Approximate values from a learned model for real and hypothetical materials (not first-principles results)

[ML-r²SCAN+rVV10 shifted to the HSE06 gap] Ba3GeO in P6_3/mmc: onset of direct absorption at 1 per μm = 0.84 eV
[ML-r²SCAN shifted to the HSE06 gap] NiO3Zn2 in Imm2: onset of direct absorption at 1 per μm = 2.37 eV
[ML-r²SCAN shifted to the HSE06 gap] Ca7CdO14W2 in P4/mmm: onset of direct absorption at 1 per μm = 4.12 eV
[ML-r²SCAN+rVV10 shifted to the HSE06 gap] C22H32N12O10Mg in P-1: onset of direct absorption at 1 per μm = 4.11 eV